Neural-network predictions (not simulated directly).

Calculations on Sc₃Ti₂Al₃ intermetallic (Immm, No. 71) with ML-r²SCAN yield a shear modulus of 50 GPa. With ML-r²SCAN, we obtain for IrVO4 (Cmmm) a shear modulus of 108 GPa. Calculations on As₂Ca₃Ga₂SSe₂ (Pmn2₁, No. 31) with ML-r²SCAN yield a shear modulus of 31.8 GPa. Calculations on As₃Cs₂Rh₄Si (Amm2, No. 38) with ML-r²SCAN yield a shear modulus of 28.4 GPa.